Estimated by a model fitted to DFT

4H-SiC in P63mc, Cl on Si's site next to interstitial H by ML-predicted HSE06 (remark: shallow levels aren't counted) → (+/0) charge transition level above the VBM 1.96 eV
baddeleyite-type HfO₂, (Crᵢ–B_Hf) defect complex by ML-predicted HSE06 (remark: shallow levels aren't counted) → (+/0) charge transition level above the VBM 3.25 eV
corundum (Al₂O₃), (Na_Al–Mo_Al) defect complex by ML-HSE06 (remark: shallow levels aren't counted) → (3+/2+) charge transition level above the VBM 0.16 eV
HfZrO4 in Pc, Sr on Hf's site next to a vacancy of Hf, an ordered alloy by ML-estimated HSE06 (remark: shallow levels aren't counted) → (4−/6−) charge transition level above the VBM 2.5 eV